amorphous Ni0.57Fe0.2Y0.08B0.15 was studied in ML-r2SCAN meta-GGA (remark: a learned potential made the glass), where its gravimetric density equals 7.69 g/cc.

Within ML-r2SCAN+rVV10, amorphous W59Zn23Sn10Zr8 oxide (remark: a learned potential made the glass) is found to have a gravimetric density of 5.83 g/cc.

amorphous Ge46As16In38 was studied in ML-r2SCAN+rVV10 (remark: a learned potential made the glass), where its gravimetric density equals 6.13 g/cc.

amorphous silicon yttrium calcium oxynitride (Y/(Si+Y+Ca) = 0.38, Ca/(Si+Y+Ca) = 0.1, N/(N+O) = 0.53) was studied in ML-r2SCAN+rVV10 (remark: a learned potential made the glass), where its gravimetric density equals 3.90 g/cc.

amorphous As19Ge40Te41 was studied in ML-r2SCAN+rVV10 (remark: a learned potential made the glass), where its gravimetric density equals 5.35 g/cc.

amorphous Zr0.56Sn0.25K0.19O1.72 was studied in ML-r2SCAN+rVV10 (remark: a learned potential made the glass), where its gravimetric density equals 5.26 g/cc.

Within ML-r2SCAN+rVV10, amorphous Si50Y30Al20 oxynitride with 40% N (remark: a learned potential made the glass) is found to have a gravimetric density of 3.70 g/cc.

amorphous Co0.45Zr0.26O0.29 was studied in ML-r2SCAN meta-GGA (remark: a learned potential made the glass), where its gravimetric density equals 7.04 g/cc.

Within ML-r2SCAN meta-GGA, amorphous Fe0.52Ti0.11Ni0.11C0.26 (remark: a learned potential made the glass) is found to have a gravimetric density of 6.92 g/cc.

Within ML-r2SCAN meta-GGA, amorphous Ni0.82Si0.16B0.02 (remark: a learned potential made the glass) is found to have a gravimetric density of 8.23 g/cc.

Within ML-r2SCAN+rVV10, amorphous Al0.59W0.41O2.12 (remark: a learned potential made the glass) is found to have a gravimetric density of 4.72 g/cc.

amorphous B40Sc24Zr21Ge15 oxide was studied in ML-r2SCAN+rVV10 (remark: a learned potential made the glass), where its gravimetric density equals 3.70 g/cc.

amorphous P0.64Ba0.24Pb0.12O1.96 was studied in ML-r2SCAN+rVV10 (remark: a learned potential made the glass), where its gravimetric density equals 4.09 g/cc.

Within ML-r2SCAN+rVV10, amorphous zirconium silicon oxynitride (Si/(Zr+Si) = 0.49, N/(N+O) = 0.08) (remark: a learned potential made the glass) is found to have a gravimetric density of 3.94 g/cc.

amorphous P0.61Bi0.39O2.11 was studied in ML-r2SCAN+rVV10 (remark: a learned potential made the glass), where its gravimetric density equals 5.24 g/cc.

amorphous As0.69Sb0.06P0.06S0.19 was studied in ML-r2SCAN+rVV10 (remark: a learned potential made the glass), where its gravimetric density equals 4.34 g/cc.